Crystal  Symmetry  Method  Cohesive energy per atom with spin-orbit coupling (SOC) [eV/atom]
Au2La3O26Sb2Sc9  Cmc21, no. 36  ML-DFT-r2SCAN  6.25
AcAlCa3O4S2  P-1, no. 2  ML-r2SCAN+rVV10  5.88
Zr3Ta9Sn4Br28  Pc  ML-r2SCAN+rVV10  4.26
ScSn  Fm-3m  ML-r2SCAN+rVV10  4.34
HfIrO6Y  C2/c, no. 15  ML-DFT-r2SCAN  6.36
AgAuInZn  F-43m, no. 216  ML-DFT-r2SCAN  2.63
Ag6K4O35S10  C2/c, no. 15  ML-DFT-r2SCAN  4.13
C12H14N2O  P21, no. 4  ML-r2SCAN+rVV10  4.86
AuBr9Cs4RbSbSr  P-1, no. 2  ML-r2SCAN+rVV10  3.08
Br8Cs3MnNa3  R-3m, no. 166  ML-r2SCAN+rVV10  3.06
Au14Hf9Mn26Mo3  I-42m, no. 121  ML-DFT-r2SCAN  4.24
AuPt2Sb2  P4/mbm, no. 127  ML-DFT-r2SCAN  3.97
Cu8Sc3Zn  R3m, no. 160  ML-DFT-r2SCAN  3.95
Ra2NiSnGe4  Fmmm  ML-DFT-r2SCAN  3.62
Cu8In  I4/mmm  ML-DFT-r2SCAN  3.68
Bi2F5Sn  Cmce, no. 64  ML-r2SCAN+rVV10  3.50
Mg4Nb15Pt14Sn2Zn  P-3m1, no. 164  ML-DFT-r2SCAN  5.67
AuMnPTa2  Pmn21, no. 31  ML-DFT-r2SCAN  5.49
Ag3Sr2Y2  R-3m, no. 166  ML-DFT-r2SCAN  3.13
GaHfN4Zr2  P2/m, no. 10  ML-DFT-r2SCAN  6.42
La3Sn2Zn2  Immm, no. 71  ML-DFT-r2SCAN  3.68
CaO6PtTe2  C2221, no. 20  ML-r2SCAN+rVV10  4.33
La4NO3Pt4  R3, no. 146  ML-DFT-r2SCAN  6.17
WCu5Ir6  Immm  ML-DFT-r2SCAN  5.45
CaGa4YZn2  P4/mmm, no. 123  ML-DFT-r2SCAN  2.95
Nb3Ru4Sn  Pmmm, no. 47  ML-DFT-r2SCAN  6.12
AuFTe2  C2/m, no. 12  ML-r2SCAN+rVV10  3.05
MgAsS  P21/c  ML-DFT-r2SCAN  3.41
Cu2F3Fe5Sb15  Cm, no. 8  ML-DFT-r2SCAN  3.08
AuNaP2Rb4  P63/mmc, no. 194  ML-r2SCAN+rVV10  2.38
KCoZnCl5  C2/c  ML-r2SCAN+rVV10  3.18
YBiAlS4  P21/m  ML-r2SCAN+rVV10  4.48